Wherever a method is named below, the value is a machine-learned estimate of what it would give, not a calculation or measurement. Some random noise has been added.

The short answer is that the ML-predicted r2SCAN dopant segregation energy for the Ag interstitial at the Si(111) face beneath a layer of Mo3Ge (A15) (remark: an idealized interface) is -2.1 eV.
Evaluating the pair stabilization energy (energy saved by combining two neutral defects into a neutral complex) for the nearest-neighbour pair of interstitial C and a single H atom replacing O in monoclinic HfO2 with ML-predicted HSE06 gives about 1.0 eV.
The table lists the ML-predicted r2SCAN interfacial segregation energy (energy at the preferred interface site, taking the semiconductor interior as zero) for Ga substituting for Si sitting between the RhSi film and the Si(110) surface (remark: an idealized interface) as about -1.2 eV.
The predicted binding energy (separated minus paired, all defects neutral) for the 1NN complex of a single Si atom replacing Ti with the Ta interstitial in rutile TiO2, using ML-predicted HSE06, is about 1.55 eV.
When Si (Fd-3m) with a single S atom replacing Si sitting right next to the Ag_Si substitutional defect (remark: all defects neutral) is treated with ML-predicted HSE06, the binding energy is 2.2 eV.
ML-predicted HSE06 puts the defect-pair binding energy (all species neutral, positive for attraction) for substitutional Sn on the Ge site and the Ta interstitial on neighbouring sites in SiGe at about 0.34 eV.
Evaluating the film-substrate work of separation (including relaxation, with the impurity remaining on the surface where it is more stable) for a film of Bi(0001) on NiGe(011) (MnP structure) with a sheet density of 7.0e14 S atoms per cm² at the interface (remark: this method has passed no lab check, and failed one on pairs that react) with ML-predicted r2SCAN+rVV10 gives 0.64 J/m².
The ML-predicted HSE06 functional places the pairing energy (isolated neutral defects minus neutral pair, positive if bound) for a complex of the Au-on-Ge substitution and an extra Co atom between lattice sites at nearest-neighbour separation in SiGe, ordered as zinc blende (the real alloy is random) at 1.15 eV.
Estimated neutral complex binding energy for the Hf_i defect and the Ta_i defect on neighbouring sites in Si (Fd-3m) (ML-predicted HSE06): 1.1 eV.
ML-predicted HSE06 predicts the neutral complex binding energy for an interstitial Fe atom and a single Pd atom replacing Ge side by side in germanium to be about 1.91 eV.
With exchange and correlation described by ML-predicted r2SCAN, the dopant segregation energy (best interface site relative to the semiconductor interior, negative if the interface is preferred) for Al on a host lattice site at the interface of Si(001) with an overlayer of Cu (fcc) (remark: an idealized interface) is -1.2 eV.
As for TaN(110) (rock salt structure) covered first with B impurities at 3.7e14 cm⁻² and then with NiAl(110) (remark: not checked against measurements), the relaxed interfacial work of separation with ML-predicted r2SCAN comes out at 3.16 J/m².
For the F interstitial at the interface of Nb on SiGe(110) (remark: an idealized interface), we find the ML-predicted r2SCAN minimum segregation energy (interface minus semiconductor interior, at the most favourable site) to be -1.0 eV.
